Estimated by a model fitted to DFT

compound, space group, case, method, remark, result
wurtzite AlN, #186, Fe_{Al}-H_{i} complex, ML-HSE06 hybrid DFT, -, E_bind (isolated defects minus complex) for Fe_{Al}⁰ + H_{i}⁺ → (Fe_{Al}-H_{i})⁺ 0.27 eV
cubic CaF2, #225, Vac_{F}-Be_{i} complex, ML-estimated HSE06 hybrid DFT, shallow levels aren't counted, (0/+) defect level above the top of the valence band 8.22 eV
cubic diamond (C), -, C_{i}-Mn_{i} complex, ML-estimated HSE06 hybrid DFT, -, E_bind (isolated defects minus complex) for neutral defects 5.68 eV
β-Si3N4, -, "Vac_{N}-mediated O_{N} diffusion, charge state 0", ML-HSE06 hybrid DFT, -, migration barrier 5.24 eV
ceria (CeO2), Fm-3m, F on O's site next to Si on O's site, estimated HSE06 hybrid DFT, -, E_bind (isolated defects minus complex) for F_{O}⁺ + Si_{O}²⁺ → (F_{O}-Si_{O})³⁺ 0.09 eV
diamond cubic Si, -, Bi_{Si}-Mn_{i} complex, ML-HSE06 hybrid DFT, shallow levels aren't counted, (+/2+) defect level above the top of the valence band 0.63 eV
4H-SiC, -, "As_{i} migration, charge state +3", surrogate HSE06 hybrid DFT, -, migration barrier 2.79 eV
alpha-quartz GeO2, -, S_{O}-Y_{Ge} complex, ML-predicted HSE06 hybrid DFT, shallow levels aren't counted, (+/3+) defect level above the top of the valence band 1.51 eV
cubic Cu2O, #224, C_{Cu}-K_{i} complex, ML-estimated HSE06 hybrid DFT, -, E_bind (isolated defects minus complex) for C_{Cu}⁻ + K_{i}⁺ → (C_{Cu}-K_{i})⁰ 1.35 eV
θ-Al2O3, -, Nb_{Al}-Vac_{O} complex, ML-predicted HSE06 hybrid DFT, shallow levels aren't counted, (0/+) defect level above the top of the valence band 4.35 eV
tetragonal HfSiO4, #141, C_{O}-Vac_{O} complex, ML-predicted HSE06 hybrid DFT, -, E_bind (isolated defects minus complex) for Fermi level in the middle of the gap 1.91 eV
zinc-blende CdTe, F-43m, "Zn on Cd's site next to interstitial vanadium (V, which isn't a vacancy)", surrogate HSE06 hybrid DFT, shallow levels aren't counted, (+/2+) defect level above the top of the valence band 0.49 eV
rutile (TiO2), -, Cu_{Ti}-Sn_{Ti} complex, ML-predicted HSE06 hybrid DFT, shallow levels aren't counted, (3-/2-) defect level below the bottom of the conduction band 1.57 eV
zinc-blende ZnSe, -, "Vac_{Zn}-mediated As_{Zn} diffusion, charge state -1", ML-predicted r2SCAN meta-GGA, -, migration barrier 1.84 eV
2H-WS2, P63/mmc, N on S's site next to Ti on W's site, estimated HSE06 hybrid DFT, shallow levels aren't counted, (-/0) defect level above the top of the valence band 0.06 eV
monoclinic ZrO2, #14, Te_{O}-O_{i} complex, ML-HSE06 hybrid DFT, -, E_bind (isolated defects minus complex) for Fermi level in the middle of the gap 1.3 eV
monoclinic InGaZnO4, #10, "Ge_{Ga}-H_{i} complex, an ordered alloy", ML-predicted HSE06 hybrid DFT, -, E_bind (isolated defects minus complex) for Ge_{Ga}⁺ + H_{i}⁺ → (Ge_{Ga}-H_{i})²⁺ -0.33 eV
zinc-blende GaAs, -, Cu_{Ga}-Fe_{i} complex, ML-HSE06 hybrid DFT, -, E_bind (isolated defects minus complex) for Fermi level at the valence band maximum 0.62 eV
monoclinic ordered Hf0.5Zr0.5O2, #7, "Ag_{Hf}-Y_{Hf} complex, an ordered alloy", ML-estimated HSE06 hybrid DFT, shallow levels aren't counted, (0/+) defect level above the top of the valence band 0.51 eV
hexagonal La2O3, -, Ta_{La}-Y_{La} complex, surrogate HSE06 hybrid DFT, shallow levels aren't counted, (0/2+) defect level above the top of the valence band 4.44 eV
zinc-blende GaSb, -, O_{Sb}-C_{i} complex, surrogate HSE06 hybrid DFT, -, E_bind (isolated defects minus complex) for Fermi level in the middle of the gap 1.53 eV
bulk 2H-MoS2, -, "P_{i} migration, charge state +1", surrogate HSE06 hybrid DFT, -, migration barrier 0.93 eV
zinc-blende ZnTe, -, "In_{i} migration, charge state +3", ML-HSE06 hybrid DFT, -, migration barrier 1.15 eV
rock-salt MgO, -, Ti_{Mg}-Fe_{i} complex, ML-predicted HSE06 hybrid DFT, -, E_bind (isolated defects minus complex) for Ti_{Mg}⁰ + Fe_{i}⁰ + e⁻ → (Ti_{Mg}-Fe_{i})⁻ 0.64 eV
m-HfO2, -, Y_{Hf}-N_{i} complex, ML-predicted HSE06 hybrid DFT, shallow levels aren't counted, (2-/-) defect level below the bottom of the conduction band 2.83 eV
beta-Ga2O3, -, W_{Ga}-W_{Ga} complex, ML-predicted HSE06 hybrid DFT, -, E_bind (isolated defects minus complex) for W_{Ga}²⁺ + W_{Ga}²⁺ → (W_{Ga}-W_{Ga})⁴⁺ -1.17 eV
zinc-blende BN, -, Be_{B}-Sb_{B} complex, surrogate HSE06 hybrid DFT, shallow levels aren't counted, (0/+) defect level above the top of the valence band 4.45 eV
rutile SnO2, P42/mnm, Si on Sn's site next to interstitial F, ML-estimated HSE06 hybrid DFT, shallow levels aren't counted, (-/0) defect level above the top of the valence band 1.57 eV
wurtzite GaN, -, defect pair of a substitutional C impurity at the N site and the vanadium interstitial, estimated HSE06 hybrid DFT, shallow levels aren't counted, (+/2+) defect level below the bottom of the conduction band 1.23 eV
wurtzite ZnO, #186, C_{O}-F_{i} complex, ML-estimated HSE06 hybrid DFT, shallow levels aren't counted, (0/+) defect level above the top of the valence band 1.52 eV
c-In2O3, -, B_{In}-I_{O} complex, ML-HSE06 hybrid DFT, shallow levels aren't counted, (3+/4+) defect level above the top of the valence band 0.22 eV
α-quartz SiO2, P3221, N on O's site next to interstitial O, estimated HSE06 hybrid DFT, -, E_bind (isolated defects minus complex) for N_{O}⁻ + O_{i}⁰ → (N_{O}-O_{i})⁻ 1.98 eV